Learned estimates of DFT results (not simulated directly).

ML-r2SCAN with HSE06 band edges predicts that the H interstitial in monoclinic GaP₂ (P2₁/c) (growth conditions most conducive to defect formation) (remark: further charges may be stable) has a formation energy with Fermi level in mid gap of 1.68 eV.
ML-r2SCAN with HSE06 band edges predicts that the H interstitial in monoclinic SrLaMgTaO₆ (Pc) (growth conditions most conducive to defect formation) (remark: further charges may be stable) has a formation energy with Fermi level in mid gap of 1.13 eV.
an ML model of the study of a defect (r2SCAN+rVV10, against HSE06's band edges, with one trapped carrier's self-interaction removed) gives a Mg monovacancy in monoclinic MgSbSe₂Br (C2/m) (remark: further charges may be stable) a defect's formation energy in mid-gap, under the growth that favours it of 0.74 eV.
ML-r2SCAN with HSE06 band edges predicts that O-site F in hexagonal BaHfSi₃O₉ (P6̄c2) (growth conditions most conducive to defect formation) (remark: further charges may be stable) has a formation energy with Fermi level in mid gap of 0.33 eV.
ML-r2SCAN with HSE06 band edges gives Si-site C in tetragonal ZnGa₂SiP₄ (I4̄2m) (growth conditions most conducive to defect formation) (remark: further charges may be stable) a formation energy with Fermi level in mid gap of 2.11 eV.
ML-r2SCAN+rVV10 with HSE06 band edges gives Se-site I in rhombohedral NaDySe₂ (R3̄m) (growth conditions most conducive to defect formation) (remark: further charges may be stable) a formation energy with Fermi level in mid gap of -0.11 eV.
ML-r2SCAN+rVV10 with HSE06 band edges gives Cd-site Li in rhombohedral ordered Cd₀.₈Zn₀.₂Te (R3m) (growth conditions most conducive to defect formation) (remark: further charges may be stable) a formation energy with Fermi level in mid gap of 0.08 eV.
ML-r2SCAN with HSE06 band edges gives Ho-site Zr in orthorhombic SrHo₂S₄ (Pnma) (growth conditions most conducive to defect formation) (remark: further charges may be stable) a formation energy with Fermi level in mid gap of -0.57 eV.
ML-r2SCAN+rVV10 with HSE06 band edges predicts that interstitial Mn in MnP4 (P-1) (in the growth that favours it most) (remark: further charges may be stable) has a formation energy with Fermi level in mid gap of 2.72 eV.
ML-r2SCAN with HSE06 band edges predicts that As-site O in triclinic Cs₅Rb₅Li₂Sb₂As₂ (P1̄) (growth conditions most conducive to defect formation) (remark: further charges may be stable) has a formation energy with Fermi level in mid gap of 1.09 eV.
an ML model of the study of a defect (r2SCAN+rVV10, against HSE06's band edges) gives the Se interstitial in monoclinic RbBiSiS₄ (P2₁/c) (remark: further charges may be stable) a defect's formation energy in mid-gap, under the growth that favours it of 1.13 eV.
ML-r2SCAN with HSE06 band edges predicts that the Ag interstitial in tetragonal Cu₂GaBS₄ (I4̄) (growth conditions most conducive to defect formation) (remark: further charges may be stable) has a formation energy with Fermi level in mid gap of 3.05 eV.
an ML model of the study of a defect (r2SCAN+rVV10, against HSE06's band edges) predicts that interstitial Fe in SbSiAs4Te3 (P-3) (remark: further charges may be stable) has a defect's formation energy in mid-gap, under the growth that favours it of 2.05 eV.
an ML model of the study of a defect (r2SCAN, against HSE06's band edges) gives P-site Ir in monoclinic Cu₂P₇ (C2/m) (remark: further charges may be stable) a defect's formation energy in mid-gap, under the growth that favours it of 2.80 eV.
ML-r2SCAN with HSE06 band edges gives N-site Ge in tetragonal SrBe₂N₂ (I4/mcm) (growth conditions most conducive to defect formation) (remark: further charges may be stable) a formation energy with Fermi level in mid gap of 4.30 eV.
ML-r2SCAN with HSE06 band edges predicts that vanadium on the Ca site in monoclinic Ca₄V₂O₉ (P2₁/c) (growth conditions most conducive to defect formation) (remark: further charges may be stable) has a formation energy with Fermi level in mid gap of -0.66 eV.